Values estimated by a neural network for possibly hypothetical materials (not calculations).

1. Co2HTeO6 (space group P1): ML-r2SCAN+U hole mass 5.8 m_e
2. monoclinic CeTl₄P₂S₉ (space group P2₁/c, #14): ML-r2SCAN+rVV10 hole mass 3.4 m_e
3. tetragonal ZnHfAs₂ (space group I-42d, #122): ML-r2SCAN, without spin-orbit coupling, averaged at 300 K, over all directions mean hole mass 0.70 mₑ
4. hexagonal MnNiPt₄F₁₂ (space group P6₃mc, #186): ML-r2SCAN+rVV10 hole mass 9.0 m_e
5. orthorhombic LiSrSbS₃ (space group Cmcm, #63): ML-DFT-r2SCAN hole mass 0.72 m_e
6. tetragonal ErAlN₂ (space group P4/nmm, #129): ML-HSE06 with spin-orbit coupling where it matters, averaged at 300 K, over all directions mean hole mass in HSE06 0.62 mₑ
7. FrTa(AsO4)2 (space group C2/m): ML-DFT-r2SCAN hole mass 5.4 m_e
8. orthorhombic PbSnO₂ (space group Pmc2₁, #26): ML-r2SCAN+rVV10, averaged at 300 K mean hole mass 0.81 mₑ
9. rhombohedral CsSn₇Ge₃As₁₃ (space group R3, #146): ML-r2SCAN+rVV10 hole mass 0.83 m_e
10. monoclinic CaNb₂N₄ (space group C2, #5): ML-DFT-r2SCAN hole mass 1.45 m_e
11. monoclinic NaAu(SO₄)₂ (space group P2₁/c, #14): ML-DFT-r2SCAN hole mass 6.9 m_e
12. cubic NaRaEuWO₆ (space group F-43m, #216): ML-DFT-r2SCAN hole mass 3.6 m_e
13. KLiWSO7 (space group P-1): an ML model of a calculation of effective masses (r2SCAN on HSE06's structure, without spin-orbit coupling) mean hole mass 16.1 mₑ
14. tetragonal AcZn₂VN₄ (space group I-42m, #121): ML-r2SCAN, averaged at 300 K, over all directions mean hole mass 0.95 mₑ
15. monoclinic C₁₄H₁₂N₂Te₄Se (space group P2₁, #4): ML-r2SCAN+rVV10 hole mass 2.60 m_e
16. monoclinic Rb₃K₂InBr₆ (space group C2/m, #12): ML-r2SCAN+rVV10 hole mass 6.6 m_e